ML estimates.

We ran ML-r2SCAN+rVV10 with HSE06 band edges on cubic C (110) with a PtSi (101) overlayer (remark: this method failed a lab check) and found that its electron Schottky barrier is 4.29 eV.

We ran ML-r2SCAN+rVV10 with HSE06 band edges on Na3AgO2 (110) with a Pd2Ge (10-10) overlayer (remark: this method failed a lab check) and found that its electron Schottky barrier is 1.12 eV.

When Ba3P4 (010) with a Ho (10-10) overlayer is calculated with ML-r2SCAN+rVV10 with HSE06 band edges (remark: this method failed a lab check; 4f levels left out), the electron Schottky barrier is 0.13 eV.

We ran ML-r2SCAN+rVV10 with HSE06 band edges on InN (11-20) with a TiAl (101) overlayer, coincidence cell 3 (remark: this method failed a lab check) and found that its electron Schottky barrier is -0.83 eV.

We ran ML-r2SCAN+rVV10 with HSE06 band edges on FeS2 (100) with a MnPt (110) overlayer (remark: this method failed a lab check) and found that its electron Schottky barrier is 0.45 eV.

We ran ML-r2SCAN+rVV10 with HSE06 band edges on P63/mmc NiAs(10-11) on R-3m TlBiTe2(10-11), fit 4 (remark: this method failed a lab check) and found that its electron Schottky barrier is -0.24 eV.

When P63/mmc Dy(0001) on Cmmm CdUO4(010) is calculated with ML-r2SCAN+rVV10 with HSE06 band edges (remark: this method failed a lab check; 4f levels left out), the electron Schottky barrier is 0.64 eV.

We ran ML-r2SCAN+rVV10 with HSE06 band edges on Bi2Se3 (0001) with a CoSi2 (110) overlayer (remark: this method failed a lab check) and found that its electron Schottky barrier is -0.68 eV.

When CuAlSe2 (110) with a HfTe3 (001) overlayer is calculated with ML-r2SCAN+rVV10 with HSE06 band edges (remark: this method failed a lab check), the electron Schottky barrier is 1.59 eV.

When cubic LaAlO3 (100) with a Fe (100) overlayer is calculated with ML-r2SCAN+rVV10 with HSE06 band edges (remark: this method failed a lab check), the electron Schottky barrier is 1.08 eV.

We ran ML-r2SCAN+rVV10 with HSE06 band edges on I4/m Nb21S8(110) on P42/nmc ZrO2(101), fit 2 (remark: this method failed a lab check) and found that its electron Schottky barrier is 1.29 eV.

We ran ML-r2SCAN+rVV10 with HSE06 band edges on BeTe (110) with a ThP (100) overlayer (remark: this method failed a lab check) and found that its electron Schottky barrier is 1.06 eV.

When CaNb2O6 (110) with a NbIr3 (100) overlayer is calculated with ML-r2SCAN+rVV10 with HSE06 band edges (remark: this method failed a lab check), the electron Schottky barrier is 1.29 eV.

We ran ML-r2SCAN+rVV10 with HSE06 band edges on K2SnCl6 (111) with an Au (111) overlayer (remark: this method failed a lab check) and found that its electron Schottky barrier is 0.63 eV.

When InGaZnO4 (11-20) with a ZrSi2 (010) overlayer is calculated with ML-r2SCAN+rVV10 with HSE06 band edges (remark: this method failed a lab check), the electron Schottky barrier is -0.16 eV.

When hexagonal GaN (11-20) with a ZrRu (100) overlayer is calculated with ML-r2SCAN+rVV10 with HSE06 band edges (remark: this method failed a lab check), the electron Schottky barrier is 1.08 eV.